Approximate values from a learned model (not simulated directly):

ErFe2Se4 [Fd-3m]; ML-r2SCAN+rVV10 (remark: 4f moments left out); spin polarisation of current: -8 %